Within ML-DFT-r2SCAN, Mn<sub>3</sub>FeIrCu<sub>3</sub> (space group P4mm) is found to have an absolute value of the spin polarization at E<sub>F</sub> of 1 %. amorphous Si61B29La10 oxynitride with 42% N was studied in ML-r²SCAN+rVV10 (remark: a learned potential made the glass), where its average cation CN equals 3.9.